# Output of a DFT surrogate for materials that may not exist (not calculations)

When the germanium–In₀.₃₁₂₅Al₀.₁₈₇₅Ga₀.₅As heterointerface, (001) orientation, at the in-plane lattice constant of Ge is calculated with ML-HSE06 + spin-orbit coupling, the predicted first layer's gap is 0.7 eV.